Predictions of a model fitted to DFT for possibly hypothetical materials (not first-principles results)

Cu3SnO4 (copper tin oxide) in P2/m, (11-1)-oriented surface
functional: ML-r²SCAN+U
VBM depth below vacuum: 5.33 eV

Al2WO6 (aluminum tungsten oxide) in Pnma, (011)-oriented surface
functional: ML-r²SCAN
VBM depth below vacuum: 7.93 eV